Estimated by a model fitted to DFT

With ML-HSE06, we obtain for one Ag atom in place of a host Zn atom and a vacancy left by a missing Zn atom on neighbouring sites in wurtzite ZnO (P63mc) a binding energy with the Fermi level at mid-gap of 0.43 eV.
With surrogate HSE06, we obtain for the Lu-on-Ti substitution with Fe substituting for Ti as its nearest neighbour in anatase TiO2 a binding energy (positive if they attract) (Fe_Ti(-1) + Lu_Ti(-1) → Fe_Ti–Lu_Ti(-2)) of -0.06 eV.